Within ML-r²SCAN, a pair of Cu_Sn and Sn_Cu antisite defects in Cu$_4$MnSn (F-43m, No. 216) (charge: 0) is found to have a site-exchange energy for two neighboring atoms of 1.1 eV.
The La–V exchange defect in La$_3$O$_7$V (Cmcm, No. 63) (charge: 0) was studied in ML-r²SCAN, where its site-exchange energy for two neighboring atoms equals 2.4 eV.
Within ML-r²SCAN, a pair of Ag_Y and Y_Ag antisite defects in AgNY (Pnma, No. 62) (charge: 0) is found to have a site-exchange energy for two neighboring atoms of 3.2 eV.
Within ML-r²SCAN, a pair of Ga_Si and Si_Ga antisite defects in Ga$_3$O$_{14}$PaSi$_2$Sr$_3$ (P321, No. 150) (charge: 0) is found to have a site-exchange energy for two neighboring atoms of 0.9 eV.
Within ML-r²SCAN, a pair of H_N and N_H antisite defects in Ge$_5$H$_{18}$C$_{10}$N$_2$O$_2$ (P1, No. 1) (charge: 0) is found to have a site-exchange energy for two neighboring atoms of 1.1 eV.
Within ML-r²SCAN, Hf and P on each other's sites in YScHf2P4 (P2/m) (charge: 0) is found to have a site-exchange energy for two neighboring atoms of 6.2 eV.
Within ML-r²SCAN, a pair of Y_Cu and Cu_Y antisite defects in Cu$_2$Ga$_2$ScY (P-3m1, No. 164) (charge: 0) is found to have a site-exchange energy for two neighboring atoms of 2.9 eV.
A pair of Te_Se and Se_Te antisite defects in ordered KSe$_{0.75}$Te$_{0.25}$ (P6$_3$mc, No. 186) (charge: 0) was studied in ML-r²SCAN+rVV10, where its site-exchange energy for two neighboring atoms equals 0.3 eV.
A pair of Zr_Si and Si_Zr antisite defects in Si$_4$Ti$_3$Zr$_2$ (Pnma, No. 62) (charge: 0) was studied in ML-r²SCAN, where its site-exchange energy for two neighboring atoms equals 4.2 eV.
Co and Zr on each other's sites in ZrCo2Sn2 (Pmmn) (charge: 0) was studied in ML-r²SCAN, where its site-exchange energy for two neighboring atoms equals 2.2 eV.
Within ML-r²SCAN, a pair of Hf_As and As_Hf antisite defects in ordered Hf$_{0.75}$Ti$_{0.25}$As$_{0.5}$P$_{0.5}$ (P3m1, No. 156) (charge: 0) is found to have a site-exchange energy for two neighboring atoms of 5.7 eV.
A pair of As_W and W_As antisite defects in As$_3$W$_5$ (I4/mcm, No. 140) (charge: 0) was studied in ML-r²SCAN, where its site-exchange energy for two neighboring atoms equals 2.4 eV.
Ni and Mn on each other's sites in Mn4Ni2O (Fd-3m) (charge: 0) was studied in ML-r²SCAN, where its site-exchange energy for two neighboring atoms equals 0.5 eV.
Within ML-r²SCAN+rVV10, a pair of P_S and S_P antisite defects in CaPS$_3$ (R-3, No. 148) (charge: 0) is found to have a site-exchange energy for two neighboring atoms of 4.3 eV.
Within ML-r²SCAN, a pair of Al_Ge and Ge_Al antisite defects in AlGe$_3$La$_2$ (Imm2, No. 44) (charge: 0) is found to have a site-exchange energy for two neighboring atoms of 0.3 eV.
A pair of Ru_W and W_Ru antisite defects in Ru$_4$W$_3$ (Pnma, No. 62) (charge: 0) was studied in ML-r²SCAN, where its site-exchange energy for two neighboring atoms equals 0.0 eV.
Within ML-r²SCAN+U, Fe and Tb on each other's sites in FeO3Tb (Pnma, #62) (charge: 0) is found to have a site-exchange energy for two neighboring atoms of 2.8 eV.
Mn and Pt on each other's sites in MnPtS4 (C2/m) (charge: 0) was studied in ML-r²SCAN+rVV10, where its site-exchange energy for two neighboring atoms equals 0.0 eV.
A pair of Ge_O and O_Ge antisite defects in Ge$_7$O (P-43m, No. 215) (charge: 0) was studied in ML-r²SCAN, where its site-exchange energy for two neighboring atoms equals 2.4 eV.
Within ML-r²SCAN+U, a pair of Ni_Pd and Pd_Ni antisite defects in F$_6$NiPd (R-3, No. 148) (charge: 0) is found to have a site-exchange energy for two neighboring atoms of 2.1 eV.
Co and Ga on each other's sites in CoGa (Pm-3m) (charge: 0) was studied in ML-r²SCAN, where its site-exchange energy for two neighboring atoms equals 2.2 eV.
A pair of Rh_Al and Al_Rh antisite defects in AlCRh$_3$ (Pm-3m, No. 221) (charge: 0) was studied in ML-r²SCAN, where its site-exchange energy for two neighboring atoms equals 3.0 eV.
Rh and Mn on each other's sites in Ca2MnRh3Ge4 (P-4m2) (charge: 0) was studied in ML-r²SCAN, where its site-exchange energy for two neighboring atoms equals -0.1 eV.
Paired Dy-on-Si and Si-on-Dy antisites in Dy3Cu7Si4 (C2/m) (charge: 0) was studied in ML-r²SCAN, where its site-exchange energy for two neighboring atoms equals 3.2 eV.